Estimates for ideal, clean interfaces

1. cubic PtAl (100) on top of rhombohedral PtCoO2 (0001): estimated r²SCAN+rVV10 work of separation W_sep 4.8 J m-2